Machine-learning estimates, not calculations

Task: estimate the ML-estimated r2SCAN+rVV10 result for tetragonal titanium aluminide (110) covered by tetragonal copper dialuminide (101).
Answer: work of separation W<sub>sep</sub> 2.75 J/m^2

Task: estimate the ML-estimated r2SCAN+rVV10 result for cubic iridium (111) covered by hexagonal Zr<sub>5</sub>Si<sub>3</sub> (0001).
Answer: work of separation W<sub>sep</sub> 4.92 J/m^2

Q: What does ML-estimated r2SCAN+rVV10 give for Pm-3m LaSn3(100) on Pnma BaCO3(101) (remark: this method failed a lab check: work of separation)?
A: The work of separation W<sub>sep</sub> is 0.71 J/m^2.

Task: estimate the ML-estimated r2SCAN+rVV10 result for Im-3m Mo(111) on Pm-3m NdHg(110).
Answer: work of separation W<sub>sep</sub> 3 J/m^2